cubic lutetium nitride (LuN) [Fm3̄m], (1 0 0) surface plane by ML-r2SCAN -> ionization energy 3.31 eV
Na(110) on SiC(11−20) (4H structure) by ML-r²SCAN+rVV10 with HSE06 band edges -> electron barrier 1.49 eV
tetragonal CdLiFrTe₂ [I4̄m2], neutral missing Te atom, Te-rich by ML-r²SCAN+rVV10 -> defect formation energy 2.86 eV
Pm-3m VIr3(100) on I4/mmm Sr4Sb2O(001) by ML-r²SCAN+rVV10 (remark: this method failed a lab check) -> work of separation 1.90 J/m²
Ti2VTe6 [P-1] by ML-r2SCAN -> plasma frequency 1.57 eV
orthorhombic Ga₄KCN₃ [Pmm2], neutral missing N atom, N-rich by ML-r2SCAN -> defect formation energy 2.79 eV
β-(AlₓGa₁₋ₓ)₂O₃ (x = 0.625)/β-Al₁.₅In₀.₂₅Ga₀.₂₅O₃ interface on β-Al₁.₅In₀.₅O₃(001) by an ML model of a dielectric-dependent hybrid + spin-orbit coupling (remark: this method failed a lab check) -> hole barrier from the first layer into the second 0.10 eV
cubic ZrTiZn₁₂GePt₂ [Fm3̄m] by ML-r2SCAN -> plasma frequency 3.06 eV
V₃Sn on top of 4H-SiC(0001̄) by ML-r2SCAN -> interface energy 1.53 J/m²
lead fluoride (111)/barium oxide (100), lattice match 2 by ML-r²SCAN+rVV10 with HSE06 band edges -> valence offset (film less substrate) -2.32 eV
AgBiSe2 [R-3m], Ho on Ag's site by ML-HSE06 (remark: further charges may be stable; 4f levels left out) -> transition level above valence band (+1/0) 0.75 eV
cubic TiNi₃Te₄ [P4̄3m] by ML-r2SCAN -> bulk modulus 38.2 GPa
magnesium(0001)/platinum ditelluride monolayer by ML-r²SCAN+rVV10 with HSE06 band edges (remark: this method failed a lab check) -> electron barrier 0.85 eV
triclinic nickel metavanadate by ML-PBEsol+U -> electronic permittivity 6.26
IrGe on top of c-BN(001) by ML-r2SCAN -> interface energy 4.43 J/m²
LiC(101)/aluminum phosphide (111)A, lattice match 2 by ML-r²SCAN+rVV10 with HSE06 band edges -> valence offset (film less substrate) -2.78 eV
amorphous SiO2/HfO2 with an oxide layer of 75% Ca and 25% Th by ML-r2SCAN (remark: a learned potential made the glass; this method failed a lab check; the HfO2 is largely crystalline) -> threshold shift -0.771 V
cubic RhZrGe(1 1 0) surface [F4̄3m] by ML-r²SCAN+rVV10 -> work function 3.93 eV
triclinic GaAlBe₃P₄ [P1̄] by ML-r2SCAN -> hole mass 0.47 m_e
non-crystalline La₀.₈₇Lu₀.₁₃O₁.₅ by ML-r²SCAN+rVV10 (remark: a learned potential made the glass) -> Young's modulus 79 GPa
monoclinic UAg₂Ba₂Se₅ [C2/m] by ML-r²SCAN and HSE06 -> static permittivity 14.9
non-crystalline As₁₆Se₅₆Te₂₈ by ML-r²SCAN+rVV10 (remark: a learned potential made the glass) -> Young's modulus 15.6 GPa
non-crystalline As₁₂Ge₅₈Se₉Te₂₁ by ML-r²SCAN with HSE06's shift (remark: a learned potential made the glass; this method failed a lab check) -> predicted Tauc gap 0.38 eV
tetragonal BiIn₂Ca₅(2 1 1) surface [I4/mcm] by ML-r²SCAN+rVV10 -> work function 3.07 eV